These calculated values have been blurred a little, so none is exact.

The approximate r²SCAN (4-/6-) defect level above the top of the valence band for the Ge-vacancy pair (Ge_La–v_La) in A-La2O3 (remark: the host may rearrange around Ge_La–v_La(-4); Ge_La–v_La(-4) may not be converged; some electrons of Ge_La–v_La(-6) may be the host's own; Ge_La–v_La(-6) may not be converged; Ge_La–v_La can rearrange into a lower defect; the host may rearrange around Ge_La–v_La(-6)) is 4.6 eV.
If you need the (+/0) defect level above the top of the valence band for the Al-vacancy pair (Al_Ga–v_Ga) in beta-Ga2O3 (#12) (remark: Al_Ga–v_Ga(+1) can rearrange into a lower defect; Al_Ga–v_Ga can rearrange into a lower defect), approximate r²SCAN gives 0.4 eV.
Going by approximate HSE, the acceptor ionization energy (0/-) for Cl on Se's site next to Cl on Se's site in 2H-WSe2 (P63/mmc) should be 1.4 eV.
In the case of the H-H pair (H_i–H_i) in 4H-SiC, the (0/2-) defect level above the top of the valence band from approximate HSE is 2.74 eV.
Approximate r²SCAN puts the (-/3-) defect level above the top of the valence band for interstitial H next to interstitial O in beta-Si3N4 (P63/m) (remark: the host may rearrange around H_i–O_i(-1)) at 4.60 eV.
If you need the (-/2-) defect level above the top of the valence band for the Ag-vacancy pair (Ag_Zn–v_Zn) in B4 ZnO, approximate HSE gives 0.9 eV.
The entry for the N-H pair (N_O–H_i) in α-quartz SiO2 (#154) (remark: N_O–H_i(-2) is lower with its parts further apart) records the approximate PBE0 (0/2-) defect level above the top of the valence band as 7.35 eV.
Next is Sc on Si's site next to Ti on Si's site in 4H-SiC (P63mc) (remark: at or just beyond a band edge in HSE06), where approximate HSE puts the (+/0) defect level above the top of the valence band at -0.31 eV.
Our approximate HSE estimate of the (5+/3+) defect level above the top of the valence band for C on O's site next to Zn on Al's site in α-Al2O3 (R-3c) (remark: C_O–Zn_Al(+5) may not be converged; C_O–Zn_Al(+3) has rearranged away from the named sites; the host may rearrange around C_O–Zn_Al(+5)) is 1.35 eV.
For a system consisting of the Ga-N pair (Ga_Mg–N_O) in MgO (#225), the approximate r²SCAN (0/2-) defect level above the top of the valence band is about 5.6 eV.
We consider the Zr-vacancy pair (Zr_Al–v_Al) in 2H-AlN, for which the approximate PBE0 (+/0) defect level above the top of the valence band is about 1.53 eV.
The value we adopt for the approximate HSE (2-/3-) defect level above the top of the valence band of the Mg-vacancy pair (Mg_B–v_B) in hexagonal BN (remark: Mg_B–v_B(-2) may not be converged; Mg_B–v_B(-3) may not be converged; Mg_B–v_B can rearrange into a lower defect) is 4.48 eV.
For reference, the approximate PBE0 (0/2-) defect level above the top of the valence band for Ga on Si's site next to interstitial H in alpha-quartz SiO2 (P3221) is 6.91 eV.
For the acceptor ionization energy (0/-) for the Hf-O pair (Hf_Si–O_i) in α-quartz SiO2 (#154), the approximate HSE value is 3.18 eV.
With approximate PBE0, the (+/0) defect level above the top of the valence band for the Hf-Sn pair (Hf_Si–Sn_Si) in alpha-quartz SiO2 is 0.9 eV.
For Be on C's site next to a vacancy of C in C (Fd-3m), the (+/0) defect level above the top of the valence band at the approximate r²SCAN level of theory is about -0.03 eV.
